| Compound | Space group | Case | Theory | Remark | Result |
|---|---|---|---|---|---|
| Cd4AsS2Cl | I-4 | - | ML-DFT-HSE06 | - | predicted band gap 1.5 eV |
| RuGe3O8 | Immm | neutral ruthenium vacancy (V_Ru), Ru-rich limit | ML-DFT-r2SCAN | - | formation energy 6.6 eV |
| interface of Al0.875Ga0.125Sb with GaAs0.0625Sb0.9375, pseudomorphic on GaSb(001) | - | - | ML-HSE06 + spin-orbit coupling | this method failed a lab check | hole barrier from the first layer into the second -0.4 eV |
| hexagonal AuSn(10-11) with an orthorhombic Mo2C(010) overlayer | - | - | ML-r2SCAN+rVV10 | this method failed a lab check | work of separation 3.0 J/m² |
| nickel germanide (Ni4Ge5) | Pmn2_1 | - | ML-DFT-r2SCAN | - | predicted band gap 0.0 eV |
| largely disordered Hf3Cu on amorphous Al2O3 | - | - | ML-DFT-r2SCAN | a learned potential made the glass; this method failed a lab check | effective work function 3.7 eV |
| W2B/AlSb(001) interface | - | - | ML-DFT-r2SCAN | - | interface energy 1.9 J/m² |
| AgPF6(0001) surface | R-3 | from the bulk band edges | ML-DFT-r2SCAN | - | ionization energy 7.7 eV |